# A fitted model's guesses (not simulated directly)

ML-r2SCAN+rVV10 run on tetragonal Nb5Se4 (110)/D0a Cu3Al (001) interface (remark: this method failed a lab check) finished: work of separation = 1.38 J m⁻²
ML-r2SCAN+rVV10 run on fcc Cu (111)/cubic LuMg (100) interface (remark: this method failed a lab check) finished: work of separation = 2.93 J m⁻²
ML-r2SCAN+rVV10 run on cubic InAs (110)/tetragonal Sr3SiO5 (101) interface (remark: this method failed a lab check) finished: work of separation = 0.97 J m⁻²
ML-r2SCAN+rVV10 run on Pnnm InS(101) on P63mc GaN(10-10) (remark: this method failed a lab check) finished: work of separation = 1.32 J m⁻²
ML-r2SCAN+rVV10 run on Fm-3m Au(110) on I41/amd LuPO4(110) (remark: this method failed a lab check) finished: work of separation = 0.61 J m⁻²
ML-r2SCAN+rVV10 run on Pm-3m LaPd3(110) on C2/c GdNbO4(22-1), fit 3 (remark: this method failed a lab check) finished: work of separation = 1.43 J m⁻²
ML-r2SCAN+rVV10 run on face-centered cubic Ag (111)/tetragonal TeO2 (100) interface (remark: this method failed a lab check) finished: work of separation = 0.47 J m⁻²
ML-r2SCAN+rVV10 run on cubic TiW (111) [bcc (111)]/hexagonal AgCoO2 (0001) interface (remark: this method failed a lab check) finished: work of separation = 4.25 J m⁻²
ML-r2SCAN+rVV10 run on Fd-3m MgAl2O4(110) on P21/c SrNb2O6(010) (remark: this method failed a lab check) finished: work of separation = 1.86 J m⁻²
ML-r2SCAN+rVV10 run on rhombohedral BaSiF6 (10-10)/trigonal Sm2O2S (0001) interface (remark: this method failed a lab check) finished: work of separation = 0.54 J m⁻²
ML-r2SCAN+rVV10 run on I4/mmm In(101) on I4/mmm Ba2ZnN2(001) (remark: this method failed a lab check) finished: work of separation = 0.97 J m⁻²
ML-r2SCAN+rVV10 run on full-Heusler Co2FeAl (110)/monoclinic BaBiO3 (001) interface (remark: this method failed a lab check) finished: work of separation = 1.89 J m⁻²
ML-r2SCAN+rVV10 run on trigonal SiO2 (10-10)/ε-GaSe (0001) interface, lattice match 2 (remark: this method failed a lab check) finished: work of separation = 0.43 J m⁻²
ML-r2SCAN+rVV10 run on P21/c Ca3WO6(10-1) on P-6m2 WC(10-11), fit 4 (remark: this method failed a lab check) finished: work of separation = 2.52 J m⁻²
ML-r2SCAN+rVV10 run on orthorhombic Nb2B3 (010)/cubic InP (110) interface (remark: this method failed a lab check) finished: work of separation = 2.77 J m⁻²
ML-r2SCAN+rVV10 run on face-centered cubic Ag (100)/α-GaGeTe (0001) interface (remark: this method failed a lab check) finished: work of separation = 0.63 J m⁻²
ML-r2SCAN+rVV10 run on hexagonal Ta3AlC2 (0001)/orthorhombic BiInO3 (110) interface (remark: this method failed a lab check) finished: work of separation = 3.59 J m⁻²
ML-r2SCAN+rVV10 run on cubic CsBr (110)/monoclinic Nb2O5 (100) interface, lattice match 2 (remark: this method failed a lab check) finished: work of separation = 0.38 J m⁻²
ML-r2SCAN+rVV10 run on hexagonal Mg (0001)/orthorhombic SrN6 (011) interface (remark: this method failed a lab check) finished: work of separation = 0.51 J m⁻²
ML-r2SCAN+rVV10 run on SiC (110) (F-43m)/t-HfO2 (100) interface (remark: this method failed a lab check) finished: work of separation = 2.27 J m⁻²
ML-r2SCAN+rVV10 run on P-3m1 Pr2O3(0001) on P4/ncc Sr3SiO5(100) (remark: this method failed a lab check) finished: work of separation = 0.88 J m⁻²
ML-r2SCAN+rVV10 run on cubic FeCo (110)/trigonal Mg3Sb2 (10-11) interface (remark: this method failed a lab check) finished: work of separation = 1.69 J m⁻²
ML-r2SCAN+rVV10 run on face-centered cubic Au (100)/orthorhombic Cd2GeAs4 (001) interface (remark: this method failed a lab check) finished: work of separation = 1.37 J m⁻²
ML-r2SCAN+rVV10 run on cubic SrTiO3 (100)/hexagonal Mg (10-10) interface (remark: this method failed a lab check) finished: work of separation = 1.69 J m⁻²
ML-r2SCAN+rVV10 run on cubic LaH2 (110)/monoclinic YTaO4 (001) interface (remark: this method failed a lab check) finished: work of separation = 1.08 J m⁻²
ML-r2SCAN+rVV10 run on cubic LaN (100)/kesterite-type Cu2ZnGeTe4 (001) interface (remark: this method failed a lab check) finished: work of separation = 1.35 J m⁻²
ML-r2SCAN+rVV10 run on rhombohedral GeSb2Te4 (0001)/monoclinic MgV2O6 (001) interface (remark: this method failed a lab check) finished: work of separation = 0.26 J m⁻²
ML-r2SCAN+rVV10 run on P63/mcm Y5Si3(0001) on P63/mmc SrIn2P2(0001) (remark: this method failed a lab check) finished: work of separation = 2.41 J m⁻²
ML-r2SCAN+rVV10 run on tetragonal CoSn2 (101)/hexagonal LaBr3 (10-10) interface (remark: this method failed a lab check) finished: work of separation = 0.21 J m⁻²
ML-r2SCAN+rVV10 run on body-centered cubic Mo (100)/trigonal Li2CeP2 (0001) interface (remark: this method failed a lab check) finished: work of separation = 2.39 J m⁻²
ML-r2SCAN+rVV10 run on body-centered cubic Li (110)/α-W (110) interface (remark: this method failed a lab check) finished: work of separation = 2.36 J m⁻²
ML-r2SCAN+rVV10 run on trigonal Ge2Sb2Te5 (0001)/monoclinic Cu2SnS3 (010) interface (remark: this method failed a lab check) finished: work of separation = 0.34 J m⁻²